README: all listed values are machine-learned estimates of what the stated method would give and should not be cited as calculations or measurements. Some random noise has been added.

With ML-r2SCAN, the work of separation (relaxed, with the impurity staying on whichever surface gives the lower energy) for an interface holding 10.6 O atoms per square nanometre between Cd(0001) and SiC(110) (zinc blende structure) (remark: not checked against measurements) is 1.2 J/m2.
As for a single Bi atom replacing Si next to Br occupying one Si site in silicon, the pair binding energy (energy of the isolated neutral defects minus that of the neutral pair) with ML-HSE06 comes out at 1.2 eV.
ML-r2SCAN puts the segregation energy per dopant atom for substitutional N on the Si site at the interface of Cr3Si on Si(110) (remark: an idealized interface) at about -2.7 eV.
System: the nearest-neighbour pair of one Ta atom in an interstitial position and substitutional Se on the N site in GaN; functional: ML-HSE06; pair binding energy (neutral charge states, negative if unbound): about 0.2 eV.
Density functional theory with ML-r2SCAN puts the relaxed interfacial work of separation for baddeleyite-type HfO2(-111) coated with Rh(001), with an amount of Cl equivalent to 2/3 ML at the boundary (remark: not checked against measurements) at about 0.0 J/m2.
The short answer is that the ML-HSE06 pair binding energy for an interstitial Cu atom and Re on the B sublattice in adjacent positions in the BAs (F-43m) lattice (remark: all defects neutral) is 0.6 eV.
The entry for Sb(0001) on AlN(11-20) (wurtzite structure) with 3/4 ML of S where the two meet (remark: not checked against measurements) records the ML-r2SCAN film-substrate work of separation (including relaxation, with the impurity remaining on the surface where it is more stable) as 0.0 J/m².
For Si (Fd-3m) containing interstitial H attached to the Be4V cluster (remark: all defects neutral), ML-HSE06 gives the interstitial-to-cluster binding energy as 1.9 eV.
With exchange and correlation described by ML-HSE06, the total binding energy (energy released on assembling the neutral cluster from isolated neutral defects) for a vacancy with one N and three Bi on neighbouring lattice sites in silicon is 7.8 eV.
The ML-r2SCAN+rVV10 result for the work of separation of Cr(110) bonded to Na2O(111) (antifluorite structure) with N impurities at 7.7e14 cm⁻² in between (remark: this method failed a lab check: a work of adhesion's change between two substrates) is about 0.5 J/m².
We report the ML-r2SCAN interfacial segregation energy (energy at the preferred interface site, taking the semiconductor interior as zero) for the Pt_i defect at the TiNi2Ga/Si(111) interface (remark: an idealized interface) as -0.96 eV.
Q: What is the ML-HSE06 binding energy (drop in energy from two distant neutral defects to one neutral pair) for a complex of F at a site normally held by Ge and the Zr_i defect at nearest-neighbour separation in germanium? A: 3.0 eV.
For the best-site segregation energy of an extra Ni atom between lattice sites sitting between the RhGa film and the Si(001) surface (remark: an idealized interface), ML-r2SCAN yields -1.20 eV.
